These calculated values have been blurred a little, so none is exact

approximate HSE06 run on zinc-blende InP, Se atom occupying a P site paired with substitutional Se on the P sublattice finished: binding energy for all-neutral constituents = -0.01 eV